Ti4Ni2WO12 [Cc] / ML-r²SCAN+U shifted to the HSE06 gap / direct absorption coefficient at 589 nm: 4.7 per μm
P63/mmc LaSeF(0001) on Immm CsS(101) / ML-r²SCAN+rVV10 with HSE06 band edges / electron barrier from CsS into LaSeF: -0.25 eV